Estimated by a model fitted to DFT

gallium arsenide, Mn_i–Na_i pair by ML-HSE06 hybrid DFT (remark: shallow levels aren't counted) => (0/1+) donor level below the conduction band 0.01 eV